# Learned estimates of DFT results for materials that may not exist (not calculations)

- Ga6Hf4Ir7 (Im-3m): ML-r2SCAN bulk modulus 208 GPa
- crystalline TiN on an a-HfSiO4 substrate: ML-r2SCAN (remark: a learned potential made the glass) work of separation W_sep without relaxation 1.07 J m-2